Approximate values from a learned model

Within ML-r2SCAN, the (21-31) surface of Na2WO4 (R-3) is found to have an E_vac − E_VBM of 6.50 eV.